Surrogate-model predictions

Calculations on a hexagonal C(0001)/NdHg(111) stack with estimated r²SCAN+rVV10 yield a work of separation W_sep of 0.68 J/m2.
Calculations on a GaSb(100)/TlCl(100) stack with estimated r²SCAN+rVV10 yield a work of separation W_sep of 0.3 J/m2.